formula	method	density [g/cm^3]
amorphous As36Ga9Si4S19Se32	an ML model of a learned potential	3.90
amorphous Ga6Sb3Te85Se6 (at.%)	an ML model of a learned potential	5.71
amorphous TeO2–La2O3 (91.3 mol% TeO2, 8.7 mol% La2O3)	an ML model of a learned potential	4.91
amorphous Ga47Ge10Se43 (at.%)	an ML model of a learned potential	4.65
amorphous SiO2–Al2O3–Sc2O3–TiO2 (74.3 mol% SiO2, 7.4 mol% Al2O3, 6.9 mol% Sc2O3, 11.4 mol% TiO2)	an ML model of a learned potential	2.44
amorphous Ga20Sb9Te47S24	an ML model of a learned potential	4.98
amorphous Si45Mg38Mn17 oxynitride with 39% N	an ML model of a learned potential	3.11
amorphous Ti0.57Si0.43O1.43N0.38	an ML model of a learned potential	3.43
amorphous SiO2–La2O3–Sc2O3 (72.6 mol% SiO2, 23.6 mol% La2O3, 3.8 mol% Sc2O3)	an ML model of a learned potential	4.03
amorphous Ge17Si13Te70 (at.%)	an ML model of a learned potential	4.90
amorphous Si0.6Sr0.4O0.83N0.51	an ML model of a learned potential	3.53
amorphous Ga9Ge4Te87 (at.%)	an ML model of a learned potential	5.61
amorphous Ge7As35Te58 (at.%)	an ML model of a learned potential	5.32
amorphous Y2O3–Al2O3–SiO2 (57 mol% Y2O3, 29.9 mol% Al2O3, 13.1 mol% SiO2)	an ML model of a learned potential	4.35
amorphous Sb11Ge7Te82	an ML model of a learned potential	5.83
amorphous Ga31As7Sb22Te40 (at.%)	an ML model of a learned potential	5.46